Crystal & Space group & Method & Remark & First-order pressure coefficient of the electronic gap [meV/GPa] \\
\hline
caesium sulfamate (CsNH₂SO₃) & Pnma & ML-r2SCAN & - & 187 \\
Mg₃(BO₃)(OH)₃ & P6₃/m & ML-r2SCAN & - & 52 \\
LaSb₃O₉ & Iba2 & ML-r2SCAN & - & 57 \\
GaNbTcO₆ & P3̄1c & ML-r2SCAN & - & -3 \\
C₁₆H₁₆MnPa₂O₅ & P1̄ & ML-r2SCAN+rVV10 & - & -39 \\
Bi25YO40 & P23 & ML-r2SCAN+U & - & -37 \\
CaSb₂F₁₂ & P1̄ & ML-r2SCAN+rVV10 & - & -25 \\
MnBa(PO₄)₂ & P2₁/m & ML-r2SCAN+U & - & 36 \\
CrP4O12 & P21 & ML-r2SCAN+U & - & 21 \\
CaCrVS₄ & P1 & ML-r2SCAN & - & -14 \\
RhGaP₂Se₈ & P222 & ML-r2SCAN+rVV10 & - & -36 \\
BeGa3AsSe7 & Pba2 & ML-r2SCAN+rVV10 & - & -1 \\
Ca2Cu2SiF12 & Pna21 & ML-r2SCAN & - & -8 \\
Nb₂V₂O₄F₉ & Cc & ML-r2SCAN+U & - & -10 \\
C₂₂H₂₆Br₂Mo₂O₂ & P1̄ & ML-r2SCAN+rVV10 & - & -31 \\
Ba₂Hg₂AlF₁₂ & P1̄ & ML-r2SCAN & - & -7 \\
Sb2S5 & C2/c & ML-r2SCAN+rVV10 & - & -111 \\
ErSeBr₃ & P1̄ & ML-r2SCAN+U+rVV10 & 4f levels left out & -134 \\
BaInAlSe₄ & P4/nbm & ML-r2SCAN+rVV10 & - & 8 \\
Cd₃CaS₄ & Pmn2₁ & ML-r2SCAN & - & 38 \\
potassium carbodiimide (K₂CN₂) & C2/m & ML-r2SCAN & - & 143 \\
Ba₄Sn₂TeO₁₁ & C2/c & ML-r2SCAN & - & 65 \\
YHfAgTe2Se3 & P-1 & ML-r2SCAN & - & -47 \\
B2AsP & P-4m2 & ML-r2SCAN & - & -8 \\